Output of a DFT surrogate for possibly hypothetical materials

[ML-r2SCAN with hybrid band edges] a-Ta0.6Ti0.4O2.3/GaN stack (remark: a learned potential made the glass; this method failed a lab check): electron barrier = 0.97 eV
[ML-r2SCAN with hybrid band edges] a-Si0.6Ge0.4O2/GaN stack (remark: a learned potential made the glass; this method failed a lab check): electron barrier = 2.47 eV
[ML-r2SCAN with hybrid band edges] a-Tb0.8Ge0.2O1.6/GaN stack (remark: a learned potential made the glass; this method failed a lab check; 4f levels left out): electron barrier = 1.42 eV
[ML-r2SCAN with hybrid band edges] a-Ta0.8Zn0.2O2.2/Si stack (remark: a learned potential made the glass; this method failed a lab check): electron barrier = 0.74 eV
[ML-r2SCAN with hybrid band edges] a-Ga0.6Ti0.4O1.7/4H-SiC stack (remark: a learned potential made the glass; this method failed a lab check): electron barrier = 0.00 eV
[ML-r2SCAN with hybrid band edges] a-Ti0.9Al0.1O1.95/WS2 monolayer stack (remark: a learned potential made the glass; this method failed a lab check): electron barrier = 0.06 eV
[ML-r2SCAN with hybrid band edges] a-Ti0.9Ge0.1O1.6/MoSe2 monolayer stack (remark: a learned potential made the glass; this method failed a lab check): electron barrier = 0.25 eV
[ML-r2SCAN with hybrid band edges] a-PYO4/4H-SiC stack (remark: a learned potential made the glass; this method failed a lab check): electron barrier = 2.56 eV
[ML-r2SCAN with hybrid band edges] a-Ta0.7Y0.3O2.2/InSb stack (remark: a learned potential made the glass; this method failed a lab check): electron barrier = 2.65 eV
[ML-r2SCAN with hybrid band edges] amorphous Al0.6Y0.4O1.09N0.27 on GaN (remark: a learned potential made the glass; this method failed a lab check): electron barrier = 1.66 eV
[ML-r2SCAN with hybrid band edges] a-Si0.8Ca0.2O1.8/3C-SiC stack (remark: a learned potential made the glass; this method failed a lab check): electron barrier = 3.54 eV
[ML-r2SCAN with hybrid band edges] a-Ga0.8Hf0.2O0.97P0.42/4H-SiC stack (remark: a learned potential made the glass; this method failed a lab check): electron barrier = -0.21 eV
[ML-r2SCAN with hybrid band edges, after melting in r2SCAN] a-La0.8Nb0.2O1.7/SiGe stack (remark: this method failed a lab check): electron barrier = 2.03 eV
[ML-r2SCAN with hybrid band edges] amorphous Hf0.7Sr0.3O1.7 on GaN (remark: a learned potential made the glass; this method failed a lab check): electron barrier = 1.97 eV
[ML-r2SCAN with hybrid band edges] a-V2O5/GaN stack (remark: a learned potential made the glass; this method failed a lab check): electron barrier = 0.59 eV
[ML-r2SCAN with hybrid band edges] a-Mg0.6Nb0.4O1.16N0.29/Ga2AsSb stack (remark: a learned potential made the glass; this method failed a lab check): electron barrier = 1.46 eV
[ML-r2SCAN with hybrid band edges] amorphous La0.7Al0.3O0.91N0.39 on 4H-SiC (remark: a learned potential made the glass; this method failed a lab check): electron barrier = 0.05 eV
[ML-r2SCAN with hybrid band edges] amorphous Sc2Hf2O7 on 4H-SiC (remark: a learned potential made the glass; this method failed a lab check): electron barrier = 0.73 eV
[ML-r2SCAN with hybrid band edges] a-La0.9Sr0.1O1.45/4H-SiC stack (remark: a learned potential made the glass; this method failed a lab check): electron barrier = -0.06 eV
[ML-r2SCAN with hybrid band edges] a-HfO1.22N0.52/GaAs stack (remark: a learned potential made the glass; this method failed a lab check): electron barrier = 1.41 eV
[ML-r2SCAN with hybrid band edges] a-Be0.7Y0.3O1.15/In2AsP stack (remark: a learned potential made the glass; this method failed a lab check): electron barrier = 3.57 eV
[ML-r2SCAN with hybrid band edges, after melting in r2SCAN] amorphous CaO on SiGe (remark: this method failed a lab check): electron barrier = 1.43 eV
[ML-r2SCAN with hybrid band edges] a-Si0.9Tm0.1O1.95/WS2 monolayer stack (remark: a learned potential made the glass; this method failed a lab check; 4f levels left out): electron barrier = 2.57 eV
[ML-r2SCAN with hybrid band edges] amorphous Mg1O0.86N0.1 on SiGe (remark: a learned potential made the glass; this method failed a lab check): electron barrier = 1.23 eV
[ML-r2SCAN with hybrid band edges] a-Ta0.8Al0.2O2.3/GaN stack (remark: a learned potential made the glass; this method failed a lab check): electron barrier = 1.46 eV
[ML-r2SCAN with hybrid band edges] amorphous Er0.7Al0.3O1.5 on GaN (remark: a learned potential made the glass; this method failed a lab check; 4f levels left out): electron barrier = 1.68 eV
[ML-r2SCAN with hybrid band edges] a-Ga0.6Ta0.4O1.38N0.35/GaN stack (remark: a learned potential made the glass; this method failed a lab check): electron barrier = 1.15 eV
[ML-r2SCAN with hybrid band edges] a-Al0.8Zr0.2O1.6/Si stack (remark: a learned potential made the glass; this method failed a lab check): electron barrier = 1.60 eV
[ML-r2SCAN with hybrid band edges] a-LuO1.22Ba0.52/GaN stack (remark: a learned potential made the glass; this method failed a lab check): electron barrier = 0.92 eV
[ML-r2SCAN with hybrid band edges] a-SiO2/InGaSb2 stack (remark: a learned potential made the glass; this method failed a lab check): electron barrier = 4.48 eV
[ML-r2SCAN with hybrid band edges] a-Si0.6P0.4O1.6N0.4/GaN stack (remark: a learned potential made the glass; this method failed a lab check): electron barrier = 3.97 eV
[ML-r2SCAN with hybrid band edges] a-In0.7Tm0.3O1.5/4H-SiC stack (remark: a learned potential made the glass; this method failed a lab check; 4f levels left out): electron barrier = -1.85 eV